film of orthorhombic perovskite BaTiO3 (010) on cubic CaO (100) / ML-r2SCAN+rVV10 with HSE06 band edges / valence band offset ΔEv (positive if lower in CaO): -1.26 eV
AgMg (110)/TiAl-terminated antiperovskite-type Ti3AlN (001) stack / ML-r2SCAN+rVV10 (remark: this method failed a lab check) / work of separation (WoS): 2.18 J/m²